Machine-learning estimates, not calculations

When the Nb4O5(100)/MnIr(110) interface is calculated with estimated r²SCAN+rVV10, the work of interfacial separation is 3.47 J m-2.
We ran estimated r²SCAN+rVV10 on the TbZn(110)/HfB2(10-11) interface and found that its work of interfacial separation is 2.86 J m-2.